ML-DFT-r2SCAN predicts that Cu3AlO6 (space group Pmmn) has a predicted band-gap energy of 0.3 eV. ML-DFT-r2SCAN predicts that Co2Ni2Pt5 (space group C2/m) has a predicted band-gap energy of 0.0 eV. ML-DFT-r2SCAN predicts that Li2CuTaS4 (space group P-42m) has a predicted band-gap energy of 2.6 eV. ML-r2SCAN+rVV10 predicts that Cd2Zn2PSe2Br (space group Pc) has a predicted band-gap energy of 1.5 eV.